* CaSe(100) (Fm-3m)/CaF₂(110) (Fm-3m) stack: ML-r2SCAN+rVV10 (remark: this method failed a lab check) work of separation 0.65 J/m²
* Ho₃TlC (space group Pm-3m, #221): ML-r2SCAN+rVV10 formation energy -0.67 eV/atom
* ScBe₉Al₃ (112) (space group I4/mcm, #140): ML-r2SCAN meta-GGA work function 4.31 eV
* Mg₂Zn₂SSe₃ (space group C2/c, #15): ML-r2SCAN+rVV10 hole mass 0.99 m_e
* largely disordered PbNi/a-HfO₂ interface: ML-r2SCAN meta-GGA (remark: a learned potential made the glass) unrelaxed work of separation 0.36 J/m²
* C12H16N2TeSe (space group P-1): ML-HSE06 hybrid DFT predicted band gap 3.03 eV
* Cs₃In₃Sn₂Br₁₀Cl₆ (space group P-1, #2): ML-r2SCAN+rVV10 mean electron effective mass 0.89 m_e
* YMg5Ag2 (space group Immm), (017) surface: ML-r2SCAN meta-GGA work function 3.65 eV
* amorphous Ga96Sc4 oxide: ML-HSE06 hybrid DFT (remark: a learned potential made the glass) predicted gap with tail states 4.12 eV
* CuSe₂ (space group P6₃/mmc, #194), neutral Se vacancy, at the Se-rich extreme: ML-r2SCAN meta-GGA formation energy 0.52 eV
* KNdNb2SiS12 (space group P21): ML-r2SCAN+rVV10 (remark: without LO-TO splitting) highest zone-center phonon frequency 611 cm-1
* TlSePS4 (space group I-4): ML-r2SCAN and r2SCAN+rVV10 electronic permittivity 5.87
* Ag2GeSe2O (space group Cmc21): ML-r2SCAN+rVV10 shear modulus 11.2 GPa
* BaAl₂ZnFe (space group I4/mmm, #139): ML-r2SCAN meta-GGA plasma frequency 1.65 eV
* interface between WIr₃ and Si(001), with Ga segregated at the interface: ML-r2SCAN with HSE06 band edges (remark: this method failed a lab check) electron barrier 0.65 eV
* ScMo₂O₆ (space group P2₁, #4): ML-r2SCAN+U+rVV10 formation energy -2.55 eV/atom